{"formula": "BaCaMgSbP", "sg": "No. 36", "xc": "ML-r2SCAN+rVV10", "bulk modulus [GPa]": 42}
{"formula": "Y2RuPd3Si4", "sg": "No. 194", "xc": "ML-DFT (r2SCAN)", "bulk modulus [GPa]": 150}
{"formula": "Mg2SrGa", "sg": "P4/mmm", "xc": "ML-DFT (r2SCAN)", "bulk modulus [GPa]": 34}
{"formula": "Hf18Fe5Co10Ir3", "sg": "No. 65", "xc": "ML-DFT (r2SCAN)", "bulk modulus [GPa]": 169}
{"formula": "ThSn2O6", "sg": "No. 12", "xc": "ML-DFT (r2SCAN)", "bulk modulus [GPa]": 156}
{"formula": "CaNd6Zn5Si3Pd", "sg": "No. 6", "xc": "ML-DFT (r2SCAN)", "bulk modulus [GPa]": 65}
{"formula": "gadolinium tungstate", "sg": "No. 8", "xc": "ML-DFT (r2SCAN)", "bulk modulus [GPa]": 54}
{"formula": "BaCoCu", "sg": "No. 71", "xc": "ML-DFT (r2SCAN)", "bulk modulus [GPa]": 38}
{"formula": "Hf3Zr3Ge4B8", "sg": "No. 164", "xc": "ML-DFT (r2SCAN)", "bulk modulus [GPa]": 174}
{"formula": "Na3Ca2BiO6", "sg": "Fddd", "xc": "ML-DFT (r2SCAN)", "bulk modulus [GPa]": 79}
{"formula": "LaNbAg3", "sg": "No. 221", "xc": "ML-DFT (r2SCAN)", "bulk modulus [GPa]": 91}
{"formula": "Cd2ScS3", "sg": "No. 164", "xc": "ML-r2SCAN+rVV10", "bulk modulus [GPa]": 84}